All values below are estimates from a machine-learned model of what the named method would give, not calculations or measurements. Some random noise has been added.

The table lists the estimated DFT (r2SCAN) relaxed work of separation for N-terminated Ta₂N(11-21) covered first with 5.9 atoms/nm² of Al and then with AgMg(110) (remark: not checked against measurements) as about 1.64 J m⁻².
The estimated hybrid DFT (HSE06) binding energy (neutral pair from neutral constituents, energy cost of separating the pair) for the complex formed by a substitutional Si dopant and a substitutional Re dopant in α-germanium is about 0.8 eV.
Note that the estimated hybrid DFT (HSE06) binding energy (positive if they attract) (between neutral defects) for the (Bi_N–Cr_Ga) defect complex in wurtzite GaN is 2.01 eV.
With exchange and correlation described by estimated DFT (r2SCAN), the interface segregation energy (lowest-energy interface site minus semiconductor bulk site) for an interstitial B atom in the interfacial region of Y₅Sn₃/Si(100) (remark: an idealized interface) is -2.8 eV.
The predicted segregation energy per dopant atom for Be at a site normally held by Si at the interface of Si(100) with an overlayer of a-Tb₂O₃ (remark: an idealized interface; a learned potential made the glass), using estimated DFT (r2SCAN), is about -2.3 eV.
Question: For the vacancy-dopant cluster Zn2SeV in diamond cubic Si (remark: all defects neutral), what is the overall binding energy in estimated hybrid DFT (HSE06)? Answer: 6.2 eV.
